Surrogate-model predictions

| compound | method | remark | W_sep [J/m2] |
|---|---|---|---|
| Pnma SrNbO3(010)/P63/mmc BaAgP(10-10) | ML-predicted r²SCAN+rVV10 | this method failed a lab check: work of separation | 0.74 |
| P63/mmc WB2(0001)/Fm-3m ZrO2(110) | ML-predicted r²SCAN+rVV10 | this method failed a lab check: work of separation | 2.24 |
| Imm2 Cu2SnTe3(121)/R3m GeTe(11-20) | ML-predicted r²SCAN+rVV10 | this method failed a lab check: work of separation | 0.52 |
| Rh(111) on Li2SiO3(100) (lithium metasilicate structure) | ML-predicted r²SCAN+rVV10 | this method failed a lab check: a work of adhesion's change between two substrates | 0.67 |
| P-3m1 Ge2Sb2Te5(0001)/R-3c Ga2O3(0001) | ML-predicted r²SCAN+rVV10 | - | 0.41 |
| Pnnm FeP2(001) on Pm-3m TlCl(110) | ML-predicted r²SCAN+rVV10 | - | 0.91 |
| P63mc MoN(10-10)/Fm-3m BaS(100) | ML-predicted r²SCAN+rVV10 | this method failed a lab check: work of separation | 0.91 |
| Pm-3m RbGeI3(110)/P42/mnm SnO2(100) | ML-predicted r²SCAN+rVV10 | - | 0.58 |